# A fitted model's guesses for possibly hypothetical materials (not calculations)

compound; space group; functional; predicted band gap [eV]
Ti5Ge2Mo5W4; P63/mmc, hexagonal; ML-r²SCAN; 0.00
LaRhVMn2; I-4m2; ML-r²SCAN; 0.00